Estimates for ideal, clean interfaces

Pmmn Ag3Sn(001) on I41md NbAs(001); ML-predicted r2SCAN+rVV10; separation work: 2.91 J/m^2
Mg(0001) (P63/mmc)/Co2B(110) (I4/mcm) interface; ML-predicted r2SCAN+rVV10; separation work: 2.99 J/m^2
I4/m Nb5Te4(110) on P42/mnm TiO2(100); ML-predicted r2SCAN+rVV10 (remark: this method failed a lab check: work of separation); separation work: 0.59 J/m^2
P6/mmm LaZn5(10-10) on Fm-3m ThGe(100); ML-predicted r2SCAN+rVV10; separation work: 2.03 J/m^2
Rh(001)/CaZrO3(001) interface; ML-predicted r2SCAN+rVV10 (remark: this method failed a lab check: a work of adhesion's change between two substrates); ideal work of separation (W_sep): 1.69 J/m^2
Nb3B4(001) (Immm)/Nb3Au(100) (Pm-3n) interface; ML-predicted r2SCAN+rVV10; separation work: 4.54 J/m^2
BaMg2Bi2(0001) (P-3m1)/CsPbBr3(100) (Pm-3m) interface; ML-predicted r2SCAN+rVV10; separation work: 0.64 J/m^2
Sr(0001) (P63/mmc)/Au(100) (Fm-3m) interface; ML-predicted r2SCAN+rVV10; separation work: 2.53 J/m^2